Compound  Method  Remark  Schottky barrier height for electrons [eV]
V<sub>3</sub>Sb contact to Ge(100)  ML-r2SCAN with HSE06 band edges  this method failed a lab check  0.59
V<sub>4</sub>As<sub>3</sub> contact to AlN(000-1)  ML-r2SCAN with HSE06 band edges  this method failed a lab check  2.76